formula, theory, remark, result
Pb0.5Sr0.5ZrO3/Sr0.5Ba0.5ZrO3 interface grown on LaAl0.5Y0.5O3(001), an ML model of a dielectric-dependent hybrid + spin-orbit coupling, this method failed a lab check, Ec(Ba0.5Sr0.5ZrO3) - Ec(Sr0.5Pb0.5ZrO3) 0.11 eV
Sr0.5Ba0.5ZrO3/LaYO3 interface grown on NdScO3(001), an ML model of a dielectric-dependent hybrid + spin-orbit coupling, this method failed a lab check, Ec(LaYO3) - Ec(Ba0.5Sr0.5ZrO3) 1.84 eV
Pb0.5Sr0.5HfO3/SrSn0.25Hf0.75O3 interface grown on SmScO3(001), an ML model of a dielectric-dependent hybrid + spin-orbit coupling, this method failed a lab check, Ec(SrHf0.75Sn0.25O3) - Ec(Sr0.5Pb0.5HfO3) 1.28 eV
SrTiO3/K0.5Na0.5Ta0.25Nb0.75O3 interface grown on SrTiO3(001), an ML model of a dielectric-dependent hybrid + spin-orbit coupling, this method failed a lab check, Ec(K0.5Na0.5Ta0.25Nb0.75O3) - Ec(SrTiO3) -0.51 eV
β-Ga2O3/β-Al1.25Ga0.75O3 on β-Al0.75In0.25GaO3(010), an ML model of a dielectric-dependent hybrid + spin-orbit coupling, this method failed a lab check, Ec(β-Al1.25Ga0.75O3) - Ec(β-Ga2O3) 1.29 eV
β-Al0.5In0.25Ga1.25O3/β-Al1.5In0.5O3 on β-Ga2O3(010), an ML model of a dielectric-dependent hybrid + spin-orbit coupling, this method failed a lab check, Ec(β-Al1.5In0.5O3) - Ec(β-Al0.5In0.25Ga1.25O3) 0.58 eV
LaInO3/CaSnO3 on Sr0.5Pb0.5Zr0.5Ti0.5O3(001), an ML model of a dielectric-dependent hybrid + spin-orbit coupling, this method failed a lab check, Ec(CaSnO3) - Ec(LaInO3) -1.21 eV
KSb0.75Nb0.25O3/NaSbO3 interface grown on SrTiO3(001), an ML model of a dielectric-dependent hybrid + spin-orbit coupling, this method failed a lab check, Ec(NaSbO3) - Ec(KNb0.25Sb0.75O3) -0.53 eV
BiScO3/KSb0.25Nb0.75O3 interface grown on SrTiO3(001), an ML model of a dielectric-dependent hybrid + spin-orbit coupling, this method failed a lab check, Ec(KNb0.75Sb0.25O3) - Ec(BiScO3) -1.35 eV
La0.5Y0.5Al0.5In0.5O3/K0.5Ag0.5NbO3 on AgNbO3(001), an ML model of a dielectric-dependent hybrid + spin-orbit coupling, this method failed a lab check, Ec(K0.5Ag0.5NbO3) - Ec(La0.5Y0.5Al0.5In0.5O3) -3.13 eV
β-Al0.75Ga1.25O3/β-Al1.25In0.5Ga0.25O3 on β-Al1.25In0.25Ga0.5O3(010), an ML model of a dielectric-dependent hybrid + spin-orbit coupling, this method failed a lab check, Ec(β-Al1.25In0.5Ga0.25O3) - Ec(β-Al0.75Ga1.25O3) -0.45 eV
LaGaO3/CaHfO3 on SrTiO3(001), an ML model of a dielectric-dependent hybrid + spin-orbit coupling, this method failed a lab check, Ec(CaHfO3) - Ec(LaGaO3) 0.69 eV
KSb0.25Ta0.75O3/PbTiO3 interface grown on AgNbO3(001), an ML model of a dielectric-dependent hybrid + spin-orbit coupling, this method failed a lab check, Ec(PbTiO3) - Ec(KTa0.75Sb0.25O3) -0.30 eV
PbZrO3/Ba0.5Pb0.5HfO3 on PbHf0.25Ti0.75O3(001), an ML model of a dielectric-dependent hybrid + spin-orbit coupling, this method failed a lab check, Ec(Ba0.5Pb0.5HfO3) - Ec(PbZrO3) 0.43 eV
β-AlGaO3/β-Ga2O3 on β-In0.25Ga1.75O3(001), an ML model of a dielectric-dependent hybrid + spin-orbit coupling, this method failed a lab check, Ec(β-Ga2O3) - Ec(β-AlGaO3) -0.87 eV
β-Ga1.5In0.5O3/β-Al1.25In0.25Ga0.5O3 interface grown on β-Ga2O3(010), an ML model of a dielectric-dependent hybrid + spin-orbit coupling, this method failed a lab check, Ec(β-Al1.25In0.25Ga0.5O3) - Ec(β-In0.5Ga1.5O3) 1.26 eV